Source of all values: a machine-learned model estimating the named method's output, not calculations or measurements. Some random noise has been added.

The ML-r2SCAN+rVV10 value of the relaxed separation work for W(110) deposited over F at a dose of 1.1e15 cm^-2 on polar orthorhombic hafnia-type ZrO2(110) (remark: this method failed a lab check: a work of adhesion's change between two substrates) is 1.24 J/m2.
The ML-HSE06 association energy (energy released on pairing, with all species neutral) for Nb at a site normally held by Si directly beside As at a site normally held by Si in Si is about 0.8 eV.
Q: What is the ML-HSE06 binding energy of the added interstitial for an interstitial Hf atom held at a vacancy whose nearest neighbours include four Zn in germanium (remark: all defects neutral)? A: about 2.3 eV.
For the best-site segregation energy for an interface between Ru2Si and Ge(111) containing one Pd atom in an interstitial position (remark: an idealized interface), the ML-r2SCAN value is -1.66 eV.
Our ML-r2SCAN estimate of the relaxed work of adhesion for Pd(111) bonded to rock salt-type TiN(110) with 4.5e14 atoms/cm² of Cl in between (remark: not checked against measurements) is 0.16 J/m2.
The ML-HSE06 value of the binding energy (energy released when two neutral defects form a neutral pair) for β-Si3N4 containing Bi at a site normally held by Si and an interstitial Na atom as nearest neighbours is 1.13 eV.
The ML-HSE06 data give the pairing energy (isolated neutral defects minus neutral pair, positive if bound) for a vacancy left by a missing Mo atom directly beside Be occupying one Mo site in bulk 2H-MoS2 as 0.97 eV.
The value we adopt for the ML-r2SCAN segregation energy per dopant atom of Zn substituting for Ge at the interface that Ge(111) forms with Nb5Si3 (relaxed from COD 1528784) (remark: an idealized interface) is about -1.1 eV.
For C at a site normally held by Si and one W atom in place of a host Ge atom in adjacent positions in the SiGe, ordered as zinc blende (the real alloy is random) lattice, the defect-pair binding energy (all species neutral, positive for attraction) at the ML-HSE06 level of theory is 1.14 eV.
Our ML-HSE06 estimate of the binding energy (neutral pair relative to its separate neutral parts, positive if bound) for the nearest-neighbour pair of the H_Si substitutional defect and Ca on the Si sublattice in Si (Fd-3m) is about 3.1 eV.
What does ML-r2SCAN+rVV10 give for the relaxed film-substrate work of separation of Au(001)/AlF3(01-12) (rhombohedral trifluoride structure) with 12.5 atoms/nm² of S between film and substrate (remark: this method failed a lab check: a work of adhesion's change between two substrates)? 0.59 J/m².
The ML-r2SCAN value of the work of separation (relaxed separated slabs minus the joined interface, per unit area, with the impurity on its preferred side) for a layer of Cd(0001) on a substrate of rock salt-type ZrC(001) with P impurities at 8.1e14 cm⁻² sandwiched between them (remark: not checked against measurements) is 0.1 J/m2.
Based on ML-r2SCAN, the interfacial dopant segregation energy for an interstitial Au atom at the plane of contact between TaSn2 and Si(001) (remark: an idealized interface) is estimated at -3.4 eV.
Density functional theory with ML-r2SCAN puts the bulk-to-interface segregation energy for the Zn_Si substitutional defect at the buried interface of Y2In-covered Si(111) (remark: an idealized interface) at -2.1 eV.
